{"compound": "SrO2", "space_group": "Pnma", "system": "interstitial Sr", "method": "ML-r²SCAN with HSE06 band edges", "remark": "further charges may be stable", "(1+/0) charge transition level above the VBM [eV]": 2.9}
{"compound": "ZnMg2Se2S", "space_group": "Cmc21", "system": "Br_Se", "method": "ML-r²SCAN with HSE06 band edges", "remark": "further charges may be stable", "(1+/0) charge transition level above the VBM [eV]": 3.5}
{"compound": "AuK2P", "space_group": "Cmcm", "system": "Sr_K", "method": "ML-r²SCAN+rVV10 with HSE06 band edges", "remark": "further charges may be stable", "(1+/0) charge transition level above the VBM [eV]": 1.5}
{"compound": "ZnYPO", "space_group": "R-3m", "system": "Zr_Y", "method": "ML-HSE06", "remark": "further charges may be stable", "(1+/0) charge transition level above the VBM [eV]": 1.6}
{"compound": "GaPO4", "space_group": "P3121", "system": "S_O", "method": "ML-DD-RSH-CAM", "remark": "further charges may be stable", "(1+/0) charge transition level above the VBM [eV]": 3.3}
{"compound": "CdSiAs2", "space_group": "I-42d", "system": "In_Cd", "method": "ML-HSE06", "remark": "further charges may be stable", "(1+/0) charge transition level above the VBM [eV]": 1.5}
{"compound": "NbS3", "space_group": "P-1", "system": "F_S", "method": "ML-r²SCAN+rVV10 with HSE06 band edges", "remark": "further charges may be stable", "(1+/0) charge transition level above the VBM [eV]": 0.4}
{"compound": "YScO3", "space_group": "P63cm", "system": "Br on O's site", "method": "ML-HSE06", "remark": "further charges may be stable", "(1+/0) charge transition level above the VBM [eV]": 4.4}
{"compound": "AlGaLi2Se4", "space_group": "I-4", "system": "Va_Al", "method": "ML-r²SCAN+rVV10 with HSE06 band edges", "remark": "further charges may be stable", "(1+/0) charge transition level above the VBM [eV]": 1.1}
{"compound": "CaNiAsO4F", "space_group": "C2/c", "system": "Va_Ni", "method": "ML-HSE06", "remark": "further charges may be stable", "(1+/0) charge transition level above the VBM [eV]": 0.7}
{"compound": "Li5NbO5", "space_group": "C2/m", "system": "F on O's site", "method": "ML-r²SCAN with HSE06 band edges", "remark": "further charges may be stable", "(1+/0) charge transition level above the VBM [eV]": 4.0}
{"compound": "clinopyroxene MgCaGe2O6", "system": "Ga_Ge", "method": "ML-HSE06", "remark": "further charges may be stable", "(1+/0) charge transition level above the VBM [eV]": 0.8}